Estimates from a network trained on simulations for materials that may not exist (not first-principles results):

formula & symmetry & theory & predicted least direct gap [eV] \\
\hline
trigonal Fr3BrCl2 & P-3m1 & ML-HSE06 hybrid DFT & 5.2 \\
tetragonal Na3SiH3S2 & I4cm & ML-HSEsol & 4.6 \\
La2Sn2Zr2O11 & C2/m & ML-HSE06 hybrid DFT & 5.0 \\
rhombohedral NiFeO2 & R-3m & ML-HSE06 hybrid DFT & 2.4 \\
tetragonal Sc2VO4(PO4) & I-4m2 & ML-HSE06 hybrid DFT & 4.5 \\
Ga3AsP2 & P31m & ML-r2SCAN+rVV10 & 1.6 \\
In7B5S18 & Cm & ML-HSE06 hybrid DFT & 2.4 \\
triclinic P20H19BrN2O & P1 & ML-HSE06 hybrid DFT & 3.2 \\
hexagonal Cs4Ce4Zn3HgS9O3 & P6_3/mmc & ML-r2SCAN meta-GGA & 0.5 \\
cubic Fr2AgCeBr6 & Fm-3m & ML-HSE06 hybrid DFT & 4.3 \\
trigonal Sr2SnSe3 & P-3m1 & ML-r2SCAN+rVV10 & 1.8 \\
orthorhombic Li2In4AlAs3Se4 & Cmc2_1 & ML-HSE06 hybrid DFT & 1.5 \\
rhombohedral ordered Mg0.5Cd0.5In2Se4 & R3m & ML-r2SCAN+rVV10 & 0.4 \\
ZnCrO4 & R-3c & ML-HSE06 hybrid DFT & 3.6 \\
tetragonal Ag2PbMgS4 & I-4 & ML-r2SCAN+rVV10 & 0.6 \\
orthorhombic ordered InSb0.25P0.75 & Cmcm & ML-HSE06 hybrid DFT & 0.6 \\